A fitted model's guesses for possibly hypothetical materials (not calculations):

Compound	Space group	Functional	net magnetic moment μ [μB per atom]
silver copper fluoride AgCuF3	Pbam	ML-r²SCAN+U	0.000
Sr6RhAg5	Cmmm	ML-r²SCAN	0.001
LaCo3O6	Cmcm	ML-r²SCAN	0.000
NbPO	Immm	ML-r²SCAN+rVV10	0.000